Estimated by a model fitted to DFT

| compound | functional | remark | work of separation [J/m2] |
|---|---|---|---|
| film of orthorhombic CaAg(001) on tetragonal LaOCl(001) | surrogate r²SCAN+rVV10 | this method failed a lab check: work of separation | 0.5 |
| film of cubic LaNi2(100) on cubic KBr(100) | surrogate r²SCAN+rVV10 | this method failed a lab check: work of separation | 0.3 |